Estimated by a model fitted to DFT

1. monoclinic HfO2 [P21/c], nearest-neighbor pair of calcium replacing a hafnium atom and carbon substituting for hafnium: ML-estimated HSE06 complex binding energy, C_Hf(0) + Ca_Hf(0) → C_Hf–Ca_Hf(0) 1.67 eV